Machine-learning estimates, not calculations

1. Si, Co interstitial defect neighboring a Co interstitial defect: surrogate hybrid DFT (HSE06) binding energy Eb (isolated defects minus complex) for Co_{i}⁰ + Co_{i}⁰ ⇌ (Co_{i}-Co_{i})⁰ 0.52 eV
2. 4H-SiC (P63mc), Au on C's site next to a vacancy of C: ML-estimated hybrid DFT (HSE06) binding energy Eb (isolated defects minus complex) for Au_{C}⁻ + V_{C}⁰ ⇌ (Au_{C}-V_{C})⁻ 2.84 eV
3. HfO2 (Pca21), Fe on Hf's site next to interstitial H: surrogate hybrid DFT (HSE06) binding energy Eb (isolated defects minus complex) for Fe_{Hf}⁻ + H_{i}⁺ ⇌ (Fe_{Hf}-H_{i})⁰ 0.48 eV
4. alpha-Al2O3, Y on the Al site neighboring Mn on the Al site: ML-estimated hybrid DFT (HSE06) binding energy Eb (isolated defects minus complex) for Mn_{Al}⁰ + Y_{Al}⁰ ⇌ (Mn_{Al}-Y_{Al})⁰ 0.26 eV